Machine-learning estimates, not calculations

The Mg-Zn pair (MgHf–ZnZr) in HfO4Zr [Pc, No. 7] (alloy with ordered site occupancy) was studied in ML-predicted HSE06 (remark: shallow levels aren't counted), where its transition level above valence band (0/-1) equals 1.21 eV.

The Mo-Cl pair (Mo_In–Cl_i) in cubic In2O3 was studied in estimated HSE06 (remark: shallow levels aren't counted), where its transition level above valence band (+2/+1) equals 2.48 eV.

Within surrogate HSE06, the O-Si pair (O_N–Si_i) in β-N4Si3 (remark: shallow levels aren't counted) is found to have a transition level above valence band (+1/-1) of 3.23 eV.

Within ML-estimated HSE06, the As-Si pair (AsMo–SiS) in 2H-MoS2 [P6_3/mmc, No. 194] (remark: shallow levels aren't counted) is found to have a transition level above valence band (0/-1) of 0.42 eV.